Estimated by a model fitted to DFT

When hexagonal cobalt(0001) with a Zr$_{3}$AlN(001) overlayer is calculated with estimated r2SCAN+rVV10, the work per unit area to separate the interface into two free surfaces is 3.83 J m-2.
We ran estimated r2SCAN+rVV10 on TcP$_{3}$(100) with an indium monotelluride (100) overlayer (remark: this method failed a lab check: work of separation) and found that its work per unit area to separate the interface into two free surfaces is 0.91 J m-2.
When ScPt$_{3}$(111) with a Cu$_{3}$Sn(100) overlayer is calculated with estimated r2SCAN+rVV10, the work per unit area to separate the interface into two free surfaces is 3.5 J m-2.
We ran estimated r2SCAN+rVV10 on copper(110) with a LaGa$_{2}$(10$\bar{1}$1) overlayer and found that its work per unit area to separate the interface into two free surfaces is 2.39 J m-2.
When strontium stannate (001) with a PdGa(110) overlayer is calculated with estimated r2SCAN+rVV10 (remark: this method failed a lab check: work of separation), the work per unit area to separate the interface into two free surfaces is 1.68 J m-2.
When magnesium antimonide (0001) with a niobium gallium carbide (0001) overlayer is calculated with estimated r2SCAN+rVV10 (remark: this method failed a lab check: work of separation), the work per unit area to separate the interface into two free surfaces is 2.43 J m-2.
When calcium hydride bromide (001) with a Co$_{2}$FeAl(110) overlayer is calculated with estimated r2SCAN+rVV10 (remark: this method failed a lab check: work of separation), the work per unit area to separate the interface into two free surfaces is 0.22 J m-2.
When zinc silicon nitride (120) with a copper monotelluride (001) overlayer is calculated with estimated r2SCAN+rVV10 (remark: this method failed a lab check: work of separation), the work per unit area to separate the interface into two free surfaces is 0.4 J m-2.